Surrogate-model predictions for known or invented materials:

[ML-r2SCAN+rVV10 with HSE06 band edges] hexagonal Tc(0001)/hexagonal Al5C3N(0001) (remark: this method failed a lab check): Schottky barrier Φn = 0.54 eV
[ML-r2SCAN+rVV10] cubic TiIr3(110)/orthorhombic Te2SO7(010) interface (remark: this method failed a lab check): W_sep = 0.87 J/m^2
[ML-r²SCAN] Ba2AgO2Br (0001) surface [R-3m]: ionization energy = 6.11 eV
[ML-r²SCAN] Sc2Hf3C4 [P-3m1], neutral vacancy on the carbon sublattice, C-rich: defect formation enthalpy ΔHf = 1.64 eV
[ML-GGA-PBEsol] Na2Zr9Mn3N14 [Pnma]: E_f = -1.42 eV atom⁻¹
[ML-HSE06] ThMg4Cd6S12 [P212121], sulfur-on-cadmium antisite (remark: further charges may be stable): (0/−1) thermodynamic transition level above the valence band edge = 1.80 eV
[ML-r²SCAN] Hf2NiCa3 (11-20) surface [P3m1]: work function Φ = 2.95 eV
[ML-r2SCAN+rVV10 with HSE06 band edges] Nb(110) on a litharge-structured SnO(001) substrate: Schottky barrier Φn = -0.16 eV
[ML-HSE06 on a learned potential's paths] Ca2MgWO6 (calcium magnesium tungstate) [C2/m], tungsten interstitial migration, ion charge: 2, path: the easiest: diffusion barrier = 1.71 eV
[ML-r2SCAN+U] SrTi2O5 (201) surface [Cmmm], from the bulk band edges: ionization energy = 6.12 eV
[ML-r2SCAN+rVV10] Bi (bismuth) [R-3m], dilute Se impurity: enthalpy of solution from the pure element = -0.08 eV
[ML-HSE06] Rb4ZnAs2 [R-3m]: estimated VBM–CBM gap = 1.23 eV
[ML-r2SCAN+U] CaYIn3Ni2O11 [Pm]: K0 = 175 GPa
[ML-r2SCAN+rVV10] non-crystalline Y0.39Li0.23Al0.21La0.17O1.27 (remark: a learned potential made the glass): Young's modulus (Y) = 98 GPa
[ML-HSE06] MnGeO4 [P42/m]: electronic contribution to the dielectric constant = 4.92
[ML-r2SCAN+U] Ca2FeAlO5 (tetracalcium aluminoferrite) [Pmc21] (remark: without LO-TO splitting): ω_max(Γ) = 822 cm^-1